Machine-learning estimates for known or invented materials (not calculations).

When a Ca-on-Ni antisite in NiZrCa2O6 [No. 64] (in the growth that favours it most) is calculated with ML-r²SCAN with HSE06 band edges (remark: further charges may be stable), the defect formation energy with EF halfway between the VBM and CBM is 4.38 eV.